rhombohedral CaMg2Ni9 [R-3m] / ML-r2SCAN meta-GGA / formation energy -0.1 eV per atom
a-La0.9Al0.1O1.09N0.27 on a Si substrate / ML-r2SCAN with hybrid band edges (remark: a learned potential made the glass; this method failed a lab check) / electron injection barrier 1.2 eV